Estimates, from a fitted model

# ML-estimated coefficient of thermal conductivity [W/(m K)]
K6Be2NiF12: 1.62
Zr2O(AsO4)2: 7.1
Sc0.33Yb1.67Si2O7: 3.96
Ta11Au2Se8 (Pnnm, orthorhombic): 3.42
Sr0.25Ca0.75F2: 4.18
Gd5O4(NaO3)2H3: 2.13
SrGeAg2Se4: 0.51
Cs3Li4Cl7: 0.80
Ba4Li3GdB6O16: 1.64
Na2ZrO3: 4.18
ScFe4P12: 9.5
KAg5Se3: 0.250
RhSbSe4: 2.73
La3ReS8: 1.55
Dy3AlS6: 1.58
B0.465Fe0.465O: 5.1